Predictions of a model fitted to DFT

ML-r²SCAN run on MgMnHfSe4 in Imma (remark: without LO-TO splitting) finished: top zone-centre optical mode = 281 1/cm
ML-r²SCAN run on Rh₂ZrHfSb₂ in No. 115 (remark: without LO-TO splitting) finished: top zone-centre optical mode = 218 1/cm
ML-r²SCAN run on SnMo₃Ge in No. 79 (remark: without LO-TO splitting) finished: top zone-centre optical mode = 298 1/cm
ML-HSE06 run on TiHf₂O₆ in No. 137 (remark: without LO-TO splitting) finished: top zone-centre optical mode = 819 1/cm